Rough figures, taken from calculations and perturbed at random

Formula  Symmetry  System  Method  Binding energy (positive if they attract) (Fermi level at the conduction band's bottom) [eV]
monoclinic HfO2  P21/c  S on O's site next to Ti on Hf's site  approximate HSE06  0.48